Compound & Functional & Remark & Energy of formation ΔE$_{f}$ [eV per atom] \\
\hline
amorphous Ni68Mg32 oxide & ML-r2SCAN+rVV10 & a learned potential made the glass & -1.89 \\
glassy silicon-carbon-nitrogen (28 at.% Si, 45 at.% C and 27 at.% N, mass density 3.157 g cm⁻³) & ML-r2SCAN+rVV10 & a learned potential made the glass & -0.14 \\
amorphous Ge26S74 & ML-r2SCAN+rVV10 & a learned potential made the glass & -0.20 \\
amorphous Si52Ca45Al3 oxynitride with 35% N & ML-r2SCAN+rVV10 & a learned potential made the glass & -2.52 \\
amorphous Hf52Ta41La7 oxide & ML-r2SCAN+rVV10 & a learned potential made the glass & -3.45 \\
glassy SiNH (atomic ratio Si:N:H = 54:30:16, mass density 2.048 g cm⁻³) & ML-r2SCAN+rVV10 & a learned potential made the glass & -0.39 \\
a-Si0.341C0.659:H (9 at.% H, ρ = 2.376 g/cm³) & ML-r2SCAN+rVV10 & a learned potential made the glass & 0.40 \\
glassy Ba$_{0.46}$Te$_{0.35}$Se$_{0.19}$ & ML-r2SCAN+rVV10 & a learned potential made the glass & -1.56 \\
melt-quenched amorphous Fe$_{0.53}$Nb$_{0.22}$Ni$_{0.18}$Co$_{0.07}$ & ML-r2SCAN meta-GGA & a learned potential made the glass & 0.09 \\
amorphous In23Ge2Se61S14 & ML-r2SCAN+rVV10 & a learned potential made the glass & -0.30 \\
glassy Fe$_{0.52}$Si$_{0.28}$B$_{0.11}$P$_{0.09}$ & ML-r2SCAN meta-GGA & a learned potential made the glass & -0.03 \\
glassy Si$_{0.71}$P$_{0.16}$B$_{0.13}$O$_{x}$ & ML-r2SCAN+rVV10 & a learned potential made the glass & -2.79 \\
glassy Zr$_{0.71}$La$_{0.17}$Hf$_{0.12}$O$_{x}$ & ML-r2SCAN+rVV10 & a learned potential made the glass & -3.71 \\
amorphous Si69In22Zr9 oxide & ML-r2SCAN+rVV10 & a learned potential made the glass & -2.75 \\
glassy La$_{0.45}$Si$_{0.4}$Ca$_{0.15}$O$_{x}$ & ML-r2SCAN+rVV10 & a learned potential made the glass & -3.45 \\
amorphous In46Sn45Ga9 oxide & ML-r2SCAN+rVV10 & a learned potential made the glass & -1.79 \\
amorphous As25Al36Ge39 & ML-r2SCAN+rVV10 & a learned potential made the glass & -0.22 \\
amorphous La60Zn26S14 oxide & ML-r2SCAN+rVV10 & a learned potential made the glass & -3.09 \\
glassy MgSrO$_{x}$ (Mg:Sr = 88:12) & ML-r2SCAN+rVV10 & a learned potential made the glass & -2.84 \\
melt-quenched amorphous Co$_{0.51}$Nb$_{0.31}$Ni$_{0.13}$Fe$_{0.05}$ & ML-r2SCAN meta-GGA & a learned potential made the glass & 0.04 \\
melt-quenched amorphous Cu$_{0.52}$Zr$_{0.19}$Si$_{0.16}$Fe$_{0.13}$ & ML-r2SCAN meta-GGA & a learned potential made the glass & -0.15 \\
glassy silicon-carbon (58 at.% Si and 42 at.% C, mass density 2.229 g cm⁻³) & ML-r2SCAN+rVV10 & a learned potential made the glass & 0.36 \\
amorphous In55Zn36Ga9 oxide & ML-r2SCAN+rVV10 & a learned potential made the glass & -1.72 \\
glassy Sn$_{0.8}$Ga$_{0.11}$Sr$_{0.09}$O$_{x}$ & ML-r2SCAN+rVV10 & a learned potential made the glass & -1.86 \\